Throughout this document, values are a machine-learned model's estimates of what the named functional would produce, not calculations or measurements. Some random noise has been added.

The surrogate HSE06 data give the pair stabilization energy (energy saved by combining two neutral defects into a neutral complex) for Cr occupying one Hf site and Ag at an interstitial site on neighbouring sites in monoclinic HfO2 as about 4.8 eV.
Turning to the 1NN complex of the vanadium interstitial with interstitial Hf in SiGe (F-43m) (remark: all defects neutral), the surrogate HSE06 binding energy amounts to about 1.14 eV.
For the vacancy-centred Te2V cluster in Ge after capturing the Ru interstitial, the surrogate HSE06 trap binding energy (last interstitial only, all species neutral, positive if trapped) is 2.5 eV.
Density functional theory with surrogate HSE06 puts the pair binding strength (energy by which the neutral pair lies below its separate neutral constituents) for a pair of adjacent defects in wurtzite ZnO comprising interstitial Au and the As-on-O substitution at 1.40 eV.
Note that the surrogate HSE06 pair stabilization energy (energy saved by combining two neutral defects into a neutral complex) for Li at an interstitial site as a nearest neighbour of W substituting for Zr in ZrO2 is 3.3 eV.
Entry for the H-on-Si substitution in the first coordination shell of Zn at an interstitial site in Si: surrogate HSE06 pair binding energy (neutral charge states, negative if unbound) = 3.97 eV.
If surrogate HSE06 is used for a pair of adjacent defects in silicon comprising substitutional Ba and Ba at a site normally held by Si, the resulting neutral-pair binding energy (positive when the pair is more stable than its separate neutral parts) is 2.3 eV.
Our surrogate HSE06 estimate of the neutral binding energy (referenced to the two isolated neutral defects, positive if pairing is favoured) for the nearest-neighbour configuration of an interstitial Ti atom and one Ag atom in place of a host C atom in diamond is 3.8 eV.
Entry for an extra F atom between lattice sites at the interface that Si(110) forms with LaGe (remark: an idealized interface): surrogate r2SCAN minimum segregation energy (interface minus semiconductor interior, at the most favourable site) = -2.56 eV.
Surrogate r2SCAN | an overlayer of Ir(001) on β-gallia-type Al2O3(100) with O at 10.7 atoms per nm² at the buried interface (remark: not checked against measurements) | work of separation (relaxed separated slabs minus the joined interface, per unit area, with the impurity on its preferred side) | 0.17 J/m²
The table lists the surrogate HSE06 defect-pair binding energy for an interstitial Li atom next to a single Sr atom replacing Si in silicon (remark: all defects neutral) as 1.8 eV.
The short answer is that the surrogate HSE06 binding energy (energy released when two neutral defects form a neutral pair) for substitutional H on the Ge site adjacent to substitutional Zr on the Ge site in SiGe is about 2.0 eV.
